Learned estimates of DFT results for real and hypothetical materials (not calculations)

[ML-r2SCAN] Au6Zn (#123): plasma frequency = 7.89 eV
[ML-r2SCAN] CeSmN2 (I41/amd), neutral Sm vacancy, Sm-rich: defect formation energy = 4.55 eV
[ML-r2SCAN+rVV10] ML GaTe in contact with NbS2: unrelaxed work of separation = 0.29 J/m²
[ML-r2SCAN] Nd2Zr3N3 (#123), interchange of one Zr atom and one Nd atom, charge: 0: energy to exchange two nearby atoms = 0.79 eV
[ML-r2SCAN] SiMgON glass (31.3 at.% Si, 6 at.% Mg, 50.8 at.% O and 11.9 at.% N) (remark: a learned potential made the glass): formation energy = -2.50 eV/atom
[an ML model of a dielectric-dependent hybrid + SOC] interface of KxNa1−xNbO3 (x = 0.5) with BaSnO3, pseudomorphic on SrTiO3(001) (remark: this method failed a lab check): electron barrier from the first layer into the second = 0.21 eV
[ML-r2SCAN with HSE06's shift] amorphous Ge32Se42Te26 (remark: a learned potential made the glass; this method failed a lab check): predicted Tauc gap = 0.97 eV
[ML-r2SCAN with HSE06's shift] Ga–Te–S glass (27 at.% Ga, 62 at.% Te and 11 at.% S) (remark: a learned potential made the glass; this method failed a lab check): predicted Tauc gap = 0.72 eV
[ML-r2SCAN] HfTi4Ir (#12): shear modulus = 72 GPa
[ML-r2SCAN] Na2Ir3S6 (I4/mmm): bulk modulus = 62 GPa
[ML-r2SCAN] VOI2Br (#12): mean linear thermal expansion at 300 K = 24.5 ppm/K
[ML-r2SCAN+rVV10 with HSE06 band edges] ML WSe2 in contact with Ni(111) (remark: this method failed a lab check): electron barrier = 0.83 eV
[ML-r2SCAN] CoPtNiZn (#216): plasma frequency = 6.00 eV
[ML-r2SCAN with HSE06 band edges] CoSnTe (#61), tellurium vacancy (V_Te) (remark: further charges may be stable): transition level above valence band (+1/0) = 0.33 eV
[ML-r2SCAN] ZrIr3 on AlGaN2(10-10): interface energy = 1.69 J/m²
[an ML model of a learned potential] amorphous As43Ta23La22Ti12 oxide: density = 5.24 g/cm³
[ML-r2SCAN] manganese disilicide (MnSi2) (#70), (311) slab: work function = 4.52 eV
[an ML model of a dielectric-dependent hybrid + SOC] K0.5Ag0.5NbO3/Ba0.5Sr0.5TiO3 on SrSnO3(001) (remark: this method failed a lab check): electron barrier from the first layer into the second = 0.42 eV
[ML-r2SCAN] crystalline WZrN2 on amorphous Al2O3 with 2 O/nm² between them (remark: a learned potential made the glass; this method failed a lab check): effective work function = 4.61 eV
[an ML model of a learned potential] SiYScON glass (21.2 at.% Si, 11 at.% Y, 4.4 at.% Sc, 59.7 at.% O and 3.8 at.% N): density = 3.41 g/cm³
[ML-r2SCAN] (011)-oriented Zr2PtGa2 surface (#71): surface energy = 1.71 J/m²
[ML-r2SCAN] BaLa2PtO5 (P4/mbm), at 300 K: isotopically pure lattice thermal conductivity = 2.50 W/(m K)
[ML-r2SCAN+rVV10 with HSE06 band edges] cubic GaN(110) on top of orthorhombic inverse perovskite Sr3SiO(001), fit 2: valence offset (film less substrate) = -2.47 eV
[ML-r2SCAN+rVV10] MgRhAl4 (I4/mcm): energy of formation = -0.39 eV per atom
[ML-r2SCAN] BeIn2TiN4 (I-42m), (110) surface: surface energy = 1.61 J/m²
[ML-r2SCAN+rVV10] stack of two SnPS3 monolayers (remark: this method failed a lab check): work of separation = 0.241 J/m²
[ML-r2SCAN] non-crystalline Ni–Nb–Si (59 at.% Ni, 23 at.% Nb and 18 at.% Si) (remark: a learned potential made the glass; the modulus is about 15% above a fully relaxed glass's): Young's modulus = 153 GPa
[ML-HSE06] (01-1)-oriented Cs2K2Ag2MoS6 surface (#2), from the bulk band edges: ionization potential = 4.34 eV
[ML-r2SCAN] TaRh3 (#221), interchange of one Rh atom and one Ta atom, charge: 0: energy to exchange two nearby atoms = 3.22 eV
[ML-r2SCAN+rVV10] tantalum hafnium silicon oxide glass (Hf/(Ta+Hf+Si) = 0.26, Si/(Ta+Hf+Si) = 0.1) (remark: a learned potential made the glass): density = 7.42 g/cm³
[ML-r2SCAN on a learned potential's paths] LaZr3Ru7Pt7 (#166), ruthenium diffusion via vacancies, path: the easiest: migration barrier = 2.22 eV
[ML-r2SCAN] Al2O3–HfSb interface, with 7 O/nm² at the interface (remark: a learned potential made the glass): unrelaxed work of separation = 2.70 J/m²